Estimates, from a fitted model

ML-estimated bulk modulus [GPa]
BaNi2As1.9P0.1: 65
Tl6MnSe4: 25
V4Zn2O: 170
Na2TiPb3I3F9: 29
TlAlO3: 200
Co2Ni2Te3C2O14: 61
Mg(GaH4)2: 12
TiCoGe: 170
SrIr1.85Co0.15: 140
ferrous chromate (FeCrO4): 70
Ru0.79Au0.21: 270
NiGeS3: 35
HIr: 260
Mg0.94Fe0.06CO3: 110
Cu(ClO3)2 (P21): 19
ErRu4P12: 180